Surrogate-model predictions

Task: estimate the ML-HSE06 result for P on Hf's site next to interstitial Ni in baddeleyite-type HfO2 (remark: shallow levels aren't counted).
Answer: ε(+1/-1) above the valence band maximum 3.99 eV

Q: What does ML-predicted HSE06 give for W migration by the vacancy mechanism in SiC (F-43m) (3C, on C's site, paired with a vacancy of C, charge +1)?
A: The diffusion barrier is 5.22 eV.

Q: What does surrogate HSE06 give for Li on Al's site next to interstitial Fe in alpha-Al2O3 (R-3c)?
A: The binding energy for Li_Al(-1) + Fe_i(+3) → Li_Al–Fe_i(+2) is 2.72 eV.